Machine-learning estimates for materials that may not exist (not calculations)

ML-r2SCAN+rVV10 with HSE06 band edges run on P42/mnm RuO2(100) on F-43m LiZnP(110) (remark: this method failed a lab check) finished: barrier height ΦBn = 1.4 eV
ML-r2SCAN+rVV10 with HSE06 band edges run on B4C(010) with a PdCu3(111) overlayer (remark: this method failed a lab check) finished: barrier height ΦBn = 2.5 eV